Task: estimate the ML-r2SCAN result for Sr2CaAu4Mg3 (P-4m2).
Answer: absorption of a small sphere in water (700 to 1350 nm) 4.1 μm²/μm³

Q: What does ML-r2SCAN give for La3Pt4Ge4 (I-43m)?
A: The unscreened plasma energy of free electrons is 2.8 eV.

Task: estimate the ML-r2SCAN+rVV10 result for a-In0.57Zn0.34Hf0.09O1.38 (remark: a learned potential made the glass).
Answer: mean coordination of the cations 5.2

Task: estimate the ML-r2SCAN+rVV10 shifted to the HSE06 gap result for Cs2AgNbS4 (Fddd).
Answer: refractive index at 589 nm (along c) 2.1

Task: estimate the ML-r2SCAN shifted to the HSE06 gap result for AgNiF6 (R-3).
Answer: refractive index at long wavelengths 2.7

Q: What does ML-r2SCAN give for CaRh3Ga2 (P6/mmm)?
A: The elastic constant (C33) is 279 GPa.

Q: What does ML-r2SCAN+rVV10 give for Y8SbP3Te4 (R-3m)?
A: The reflectance (650 nm) is 26 %.

Task: estimate the ML-r2SCAN+rVV10 result for the CdSnAs2(110)/NdSF(001) interface.
Answer: interface dipole -0.1 eV

Task: estimate the ML-r2SCAN result for Ca6ZnAl2 (Immm).
Answer: density 2.1 g/cm³

Q: What does ML-r2SCAN give for CaAuZn2Ga (Imm2)?
A: The plasmonic quality −ε1/ε2 at 633 nm is 0.9.

Q: What does ML-r2SCAN give for NaNdSm2GeS7 (P63)?
A: The size of hydrostatic d is 8.8 pC/N.

Q: What does ML-r2SCAN give for Na2Yb2IrF11 (I4_1/a)?
A: The transverse sound speed is 2.2 km/s.

Q: What does ML-r2SCAN give for BaAu6Si3 (R3)?
A: The unscreened plasma energy of free electrons is 3.4 eV.

Task: estimate the ML-r2SCAN+rVV10 result for C7H6ClN5Zn (Cc).
Answer: density 1.9 g/cm³

Task: estimate the ML-r2SCAN+rVV10 result for CsAcTe2 (P63/mmc) (at 300 K).
Answer: isochoric heat capacity 1.0 MJ/(m³ K)

Q: What does ML-r2SCAN give for RbHf2(TaO4)3 (R-3c)?
A: The widest phonon gap is 86 cm-1.

Q: What does ML-r2SCAN give for Hf3TaBe4Ge4 (P-3m1)?
A: The interband ε2 (3 eV) is 15.

Task: estimate the ML-r2SCAN+U result for SiCr2TiO6 (R3).
Answer: hole density of states mass 10 m_e

Task: estimate the ML-r2SCAN result for YAlIrGa2 (P4/nmm).
Answer: least unscreened plasma energy over polarisations 3.6 eV

Q: What does ML-r2SCAN give for Ni9IrTi2 (P4/mmm)?
A: The spin polarisation of current is 9 %.

Task: estimate the ML-r2SCAN result for YSn2 (I4_1/amd).
Answer: reflectance (633 nm) 60 %

Q: What does ML-r2SCAN give for La2Ba4GaSi3 (P-4m2)?
A: The Debye temperature is 192 K.

Q: What does ML-r2SCAN give for MgNi2IrB (P2_1/c)?
A: The Young's modulus is 208 GPa.

Task: estimate the ML-r2SCAN result for Ca2Al2O5 (Ima2).
Answer: elastic constant (C12) 110 GPa